GeS [Pnma, No. 62], arsenic on the germanium site ($\mathrm{As_{Ge}}$) by ML-r2SCAN+rVV10 with HSE06 band edges (remark: further charges may be stable) → donor level (+/0) above E$_v$ 1.17 eV
AgCd2GaS4 [I-42m], Ga vacancy by ML-r2SCAN with HSE06 band edges (remark: further charges may be stable) → donor level (+/0) above E$_v$ 0.88 eV